Estimates for ideal, clean interfaces

Q: What does estimated r²SCAN+rVV10 give for TaB(111) (Cmcm) grown on SnO2(101) (P42/mnm) (remark: this method failed a lab check: work of separation)?
A: The separation work is 3 J/m².

Task: estimate the estimated r²SCAN+rVV10 result for P42/mnm TiO2(101) on I4/mmm KAgO(110).
Answer: separation work 0.8 J/m²

Task: estimate the estimated r²SCAN+rVV10 result for K(110) on TiSi-ended Ti5Si3(10−11) (Mn5Si3 structure) (remark: this method has passed no lab check, and failed one on pairs that react).
Answer: ideal work of separation (W_sep) 0.9 J/m²

Q: What does estimated r²SCAN+rVV10 give for BaAg2(011) (Imma) grown on LuNiSb(110) (F-43m) (remark: this method failed a lab check: work of separation)?
A: The separation work is 1.6 J/m².

Q: What does estimated r²SCAN+rVV10 give for YAg(111) (Pm-3m) grown on Sc5Si3(0001) (P63/mcm)?
A: The separation work is 2.2 J/m².

Task: estimate the estimated r²SCAN+rVV10 result for Fe(100) (Im-3m) grown on Sb2S3(100) (Pnma) (remark: this method failed a lab check: work of separation).
Answer: separation work 2 J/m²

Task: estimate the estimated r²SCAN+rVV10 result for Ti5Si3(10-10) (P63/mcm) grown on BiOF(001) (P4/nmm) (remark: this method failed a lab check: work of separation).
Answer: separation work 2.5 J/m²

Task: estimate the estimated r²SCAN+rVV10 result for Ti(0001)/corundum-type Al2O3(01−12) (remark: this method failed a lab check: a work of adhesion's change between two substrates).
Answer: ideal work of separation (W_sep) 2.6 J/m²

Task: estimate the estimated r²SCAN+rVV10 result for Ni2Ge(100) (Pnma) grown on PdSi(011) (Pnma).
Answer: separation work 2.5 J/m²

Task: estimate the estimated r²SCAN+rVV10 result for R-3c InBO3(10-11) on R-3m KYS2(10-14).
Answer: separation work 0.9 J/m²

Q: What does estimated r²SCAN+rVV10 give for ThN(100) (Fm-3m) grown on KH(110) (Fm-3m) (remark: this method failed a lab check: work of separation)?
A: The separation work is 0.6 J/m².

Q: What does estimated r²SCAN+rVV10 give for Pt3Si(11-1) (C2/m) grown on NdBO3(011) (Pnma) (remark: this method failed a lab check: work of separation)?
A: The separation work is 1.2 J/m².

Task: estimate the estimated r²SCAN+rVV10 result for P4/mmm MnAl(001) on P-6m2 MoP(0001).
Answer: separation work 4.7 J/m²

Q: What does estimated r²SCAN+rVV10 give for CoAl(110)/V-terminated V2AlC(0001) (remark: this method has passed no lab check, and failed one on pairs that react)?
A: The ideal work of separation (W_sep) is 4.9 J/m².

Task: estimate the estimated r²SCAN+rVV10 result for P42/nmc HfO2(101) on C2/m HgCdO2(100).
Answer: separation work 1.7 J/m²

Task: estimate the estimated r²SCAN+rVV10 result for Bi2Ru2O7(100) (Fd-3m) grown on CdP2(010) (Pna21) (remark: this method failed a lab check: work of separation).
Answer: separation work 1.4 J/m²